None of the values below was calculated or measured; each is a machine-learned estimate of what the named method would yield. Some random noise has been added.

For Ge with substitutional Mn on the Ge site sitting right next to a substitutional Br atom, the neutral-pair binding energy (positive when the pair is more stable than its separate neutral parts) at the ML-predicted HSE06 level of theory is 2.09 eV.
System: C at a site normally held by Si at the junction of Pt2Ge and Si(001) (remark: an idealized interface); functional: ML-predicted r2SCAN; interface segregation energy (lowest-energy interface site minus semiconductor bulk site): -0.7 eV.
According to ML-predicted r2SCAN+rVV10, the relaxed film-substrate work of separation for fluorite-type CaF2(111) covered first with Cr at an areal density of 6.6 nm^-2 and then with Cu(001) (remark: this method failed a lab check: a work of adhesion's change between two substrates) equals about 0.89 J/m2.
For the relaxed separation energy per unit area for the interface between Al(111) and C49-type HfSi2(111) containing an amount of O equivalent to 0.31 ML (remark: this method has passed no lab check, and failed one on pairs that react), the ML-predicted r2SCAN+rVV10 value is about 1.7 J/m².
The table lists the ML-predicted HSE06 neutral-interstitial binding energy for the Co interstitial held at the InV complex in Si as about 2.9 eV.
